Estimates, from a fitted model

# ML-estimated atomic volume Ω [Å³]; ML-estimated linear thermal expansion coefficient [10⁻⁶/K]; ML-estimated thermal conductivity [W/(cm K)]
Ba4AgGe3S10Br 26.7 14 0.0058
ScGaO3 10.99 8.0 0.12
Ca3AlP3 23.2 13 0.025
Hg2CSeF7 16.54 26 0.0060
TiSe2Cl6 27.8 31 0.010
CrOsO4 10.25 5.6 0.13
Zr4AgTe2H8Br 13.62 15 0.11
H5(AsO4)S 10.99 27 0.012
Sr2HN 19.74 16 0.027
Mn3CoO7 10.40 10 0.044
Ag2ReO3 13.24 11 0.021
InScP2O6 14.07 10 0.044
HfSnRu 18.52 9 0.09
CeCr5ClO11 11.95 7.9 0.040
Ir0.9Sn0.756Ge0.084Se 19.82 8 0.046
Sr2EuBr7 33.3 23 0.009
bismuth monosulfide 26.7 16 0.009
SrNaP3H3N3O6 11.31 15 0.014
Ba0.1Sr0.9Al2 24.8 17 0.20
CeHO 14.18 13 0.040
B11C4Cl17 21.7 25 0.049
BaCu2B 20.0 13 0.18
NaHoNiMoO6 11.46 12 0.021
Mn3AgP3H2O12 11.41 11 0.019
CaSrPt2O6 11.96 10 0.045
POF3 14.65 30 0.018
Sr3CaMnO6 13.78 12 0.020
LaReMoO8 15.57 9 0.018
Pb0.67La0.22Te0.9Ti0.1O3 16.44 15 0.008
MoCl2Se2F4 20.9 28 0.011
KRbI2F12 16.81 36 0.0061
YPb6IO7 20.9 18 0.010